Machine-learning estimates, not calculations

BaZnOS (110)/OsSb₂ (010) interface
functional: ML-predicted r2SCAN+rVV10
ideal work of separation (W_sep): 1.2 J m-2

Nb₃Ge (111)/Sb₂TeSe₂ (0001) interface
functional: ML-predicted r2SCAN+rVV10
remark: this method failed a lab check: work of separation
ideal work of separation (W_sep): 2.5 J m-2

ScGe₂ (010)/Mo₂GaC (0001) interface
functional: ML-predicted r2SCAN+rVV10
ideal work of separation (W_sep): 4.5 J m-2

V₃Sb (100)/Ni₂B (110) interface
functional: ML-predicted r2SCAN+rVV10
ideal work of separation (W_sep): 4.4 J m-2

P4/mmm NbRu(110) on R-3m Bi(01-15)
functional: ML-predicted r2SCAN+rVV10
ideal work of separation (W_sep): 2.2 J m-2

Co₂Al₉ (101)/CuInS₂ (101) interface
functional: ML-predicted r2SCAN+rVV10
remark: this method failed a lab check: work of separation
ideal work of separation (W_sep): 1.7 J m-2

P-3m1 MgI2(0001) on R-3m Ca2Pt3O8(0001)
functional: ML-predicted r2SCAN+rVV10
ideal work of separation (W_sep): 0.3 J m-2

ZrRh₃ (111)/BaCO₃ (001) interface
functional: ML-predicted r2SCAN+rVV10
remark: this method failed a lab check: work of separation
ideal work of separation (W_sep): 0.7 J m-2

Pm-3m PrMg(100) on R-3m Ti8C5(01-12)
functional: ML-predicted r2SCAN+rVV10
ideal work of separation (W_sep): 1.9 J m-2

Ti (101̄1)/FeAs₂ (001) interface
functional: ML-predicted r2SCAN+rVV10
remark: this method failed a lab check: work of separation
ideal work of separation (W_sep): 4.5 J m-2

CaWO₄ (101)/AgAlS₂ (110) interface
functional: ML-predicted r2SCAN+rVV10
ideal work of separation (W_sep): 0.7 J m-2

VFeSb (110)/YScO₃ (001) interface
functional: ML-predicted r2SCAN+rVV10
ideal work of separation (W_sep): 2.4 J m-2

NbAs₂ (201̄)/CaH₂ (100) interface
functional: ML-predicted r2SCAN+rVV10
remark: this method failed a lab check: work of separation
ideal work of separation (W_sep): 1.5 J m-2

Pm-3m YbHg(110) on P63/mmc NbSe2(0001)
functional: ML-predicted r2SCAN+rVV10
ideal work of separation (W_sep): 2 J m-2

Pm-3m NbIr3(110) on Fm-3m LaSb(100)
functional: ML-predicted r2SCAN+rVV10
ideal work of separation (W_sep): 3 J m-2

AgCl (100)/CoAsS (010) interface
functional: ML-predicted r2SCAN+rVV10
ideal work of separation (W_sep): 0.9 J m-2

AlGaAs₂ (112) [zincblende (110)]/TiCoSb (110) interface
functional: ML-predicted r2SCAN+rVV10
ideal work of separation (W_sep): 2.4 J m-2

NbIr (100)/Ti (0001) interface
functional: ML-predicted r2SCAN+rVV10
ideal work of separation (W_sep): 5.7 J m-2

P21/c MoO2(100) on I41/amd ScPO4(110)
functional: ML-predicted r2SCAN+rVV10
remark: this method failed a lab check: work of separation
ideal work of separation (W_sep): 1.3 J m-2

Fm-3m Rh(100) on Fm-3m TaC(100)
functional: ML-predicted r2SCAN+rVV10
ideal work of separation (W_sep): 3.8 J m-2

SrSnO₃ (010)/Pb₂ZrTiO₆ (110) [perovskite (100)] interface
functional: ML-predicted r2SCAN+rVV10
ideal work of separation (W_sep): 2.8 J m-2

IrF₃ (101̄4)/ThS₂ (011) interface
functional: ML-predicted r2SCAN+rVV10
ideal work of separation (W_sep): 2.9 J m-2

MgAl₂C₂ (0001)/MgGeP₂ (100) interface
functional: ML-predicted r2SCAN+rVV10
ideal work of separation (W_sep): 1.3 J m-2

F-43m AlP(110) on Pnnm FeP2(101)
functional: ML-predicted r2SCAN+rVV10
ideal work of separation (W_sep): 1.8 J m-2